Properties predicted by machine learning for real and hypothetical materials (not first-principles results).

* CaTh<sub>2</sub>Si<sub>6</sub> (P6/mmm), (21-30) surface: ML-r2SCAN meta-GGA workfunction 3.80 eV
* Ca2IrNbO6 (P2_1/c): ML-HSE06, on the structure from r2SCAN electronic contribution to the relative permittivity at the HSE06 level 5.63
* Mg<sub>8</sub>ScNiPd<sub>5</sub> (R3m): ML-r2SCAN meta-GGA plasma frequency ω<sub>p</sub> 4.68 eV
* amorphous SiTaAlO<sub>x</sub>N<sub>y</sub> (Si:Ta:Al = 70:18:12, O:N = 72:28): ML-r2SCAN meta-GGA (remark: a learned potential made the glass) estimated E<sub>g</sub> including tail states 2.59 eV
* Ca<sub>2</sub>PdCu (P4/mmm), (1 0 0) surface: ML-r2SCAN meta-GGA workfunction 3.18 eV
* ScCo<sub>4</sub>B (P6/mmm), (10-12) surface: ML-DFT (PBEsol) surface formation energy 2.66 J/m2
* a-Hf-Bi-Sn-O (cation ratio Hf:Bi:Sn = 45:28:27): ML-r2SCAN+rVV10 (remark: a learned potential made the glass) mass density 8.39 g/cm³
* Y<sub>2</sub>ZnNiO<sub>6</sub> (R-3): ML-r2SCAN+U bulk elastic modulus 182 GPa
* Ru(0001) on WSi<sub>2</sub>(110): ML-r2SCAN+rVV10 (remark: this method failed a lab check) reversible work per unit area to separate the interface into two free surfaces 5.19 J/m2
* Hf<sub>2</sub>GeSi<sub>3</sub> (Pmmn), one hafnium and one silicon atom with their lattice sites swapped, charge: 0: ML-r2SCAN meta-GGA formation energy of a close antisite pair 3.03 eV
* ScPd on N-terminated diamond(001): ML-r2SCAN with HSE06 band edges (remark: this method failed a lab check) electron injection barrier 3.58 eV
* PtTe (P6<sub>3</sub>/mmc): ML-r2SCAN meta-GGA electron-phonon resistivity at 300 K 22.5 μΩ·cm
* amorphous As<sub>0.16</sub>Se<sub>0.74</sub>S<sub>0.1</sub>: ML-r2SCAN with HSE06's shift (remark: a learned potential made the glass; this method failed a lab check) estimated band gap energy by the Tauc method 1.53 eV
* CuZn(110)–1L-PtSe<sub>2</sub> interface: ML-r2SCAN+rVV10 with HSE06 band edges (remark: this method failed a lab check) electron injection barrier 0.89 eV
* film of PrScO<sub>3</sub>(100) on MgTe(10-10): ML-r2SCAN+rVV10 with HSE06 band edges (remark: 4f levels left out) valence-band offset (PrScO<sub>3</sub> minus MgTe) -2.17 eV
* amorphous Ta<sub>0.92</sub>Y<sub>0.05</sub>Mg<sub>0.03</sub>O<sub>2.405</sub>: ML-r2SCAN+rVV10 (remark: a learned potential made the glass) energy of formation from the elements -3.07 eV/atom
* junction between GaP<sub>0.375</sub>As<sub>0.625</sub> and Ga<sub>0.8125</sub>In<sub>0.1875</sub>As grown on GaAs(001): ML-HSE06 with spin–orbit coupling (remark: this method failed a lab check) valence-band offset (GaAs<sub>0.625</sub>P<sub>0.375</sub> minus In<sub>0.1875</sub>Ga<sub>0.8125</sub>As) -0.19 eV
* Co2VGa (I4/mmm): ML-r2SCAN meta-GGA plasma frequency ω<sub>p</sub> 2.86 eV
* (Sc,Ti)O<sub>x</sub>-inserted amorphous SiO<sub>2</sub>/HfO<sub>2</sub> (inserted cations: 75% Sc, 25% Ti): ML-r2SCAN meta-GGA (remark: a learned potential made the glass; this method failed a lab check; the HfO2 is largely crystalline) V<sub>t</sub> shift -0.080 V
* CaLaAgSe<sub>2</sub>O (P2<sub>1</sub>): ML-r2SCAN+rVV10 (remark: without LO-TO splitting) ω<sub>max</sub>(Γ) 441 cm-1
* P-31m InSiTe3(0001) on R-3m CdCN2(01-12): ML-r2SCAN+rVV10 with HSE06 band edges valence-band offset (InSiTe<sub>3</sub> minus CdCN<sub>2</sub>) 0.07 eV
* RaYZrB<sub>2</sub>O<sub>7</sub> (C2/m): ML-r2SCAN meta-GGA estimated electronic band gap 0.05 eV
* Hf(0001) on Ti-ended Ti5Si3(10−11) (Mn5Si3 structure): ML-r2SCAN+rVV10 (remark: this method failed a lab check) reversible work per unit area to separate the interface into two free surfaces 3.73 J/m2
* amorphous Si51Al44Ca5 oxide: ML-r2SCAN+rVV10 (remark: a learned potential made the glass) energy of formation from the elements -3.07 eV/atom